Crystal & Space group & Theory & Result \\
\hline
ZrRhSb & Pnma & ML-DFT-r2SCAN & rms electron group velocity at E$_F$ 2.67 ×10⁵ m/s \\
ZrCuSn & P6$_3$/mmc & ML-DFT-r2SCAN & lowest plasmon frequency 15.5 eV \\